ML estimates for known or invented materials:

Calculations on Ta3Cr8Al8 (space group Pnma, No. 62) with ML-HSE06 yield an estimated bandgap energy of 0.0 eV.
With ML-HSE06, we obtain for Li6Pr4MgO10 (space group P6_3mc, No. 186) (remark: 4f levels left out) an estimated bandgap energy of 5.0 eV.
Calculations on Cu2BrF3 (space group Cmc2_1, No. 36) with ML-HSE06+D3 yield an estimated bandgap energy of 2.8 eV.
With ML-HSE06, we obtain for Ti7VSe8 (space group P-6m2, No. 187) an estimated bandgap energy of 0.0 eV.
Calculations on Mg3AsSb (space group R-3) with ML-HSE06+D3 yield an estimated bandgap energy of 1.3 eV.
Calculations on PbIn16Ge7Se32 (space group I-4, No. 82) with ML-HSEsol yield an estimated bandgap energy of 1.0 eV.
With ML-GW (G₀W₀@r²SCAN), we obtain for ScTlSnHgAs4 (space group Cmm2, No. 35) an estimated bandgap energy of 0.4 eV.
With ML-HSE06, we obtain for RaNaTlSnTe4 (space group Pnma, No. 62) an estimated bandgap energy of 1.4 eV.
Calculations on KSnCl3 (space group Pna2_1, No. 33) with ML-HSE06 yield an estimated bandgap energy of 3.8 eV.
Calculations on MgTa2N4 (space group I-42d) with ML-DD-r²SCANH with spin-orbit coupling yield an estimated bandgap energy of 2.2 eV.
With ML-HSE06, we obtain for CaNiAl2O5 (space group P-1) an estimated bandgap energy of 4.8 eV.
With ML-HSE06, we obtain for BaRhNi2As2 (space group P-3m1, No. 164) an estimated bandgap energy of 0.0 eV.